Values estimated by a neural network for materials that may not exist (not first-principles results):

- LuSbO4 in I41/a: ML-hybrid DFT (HSE06) estimated band gap 4.26 eV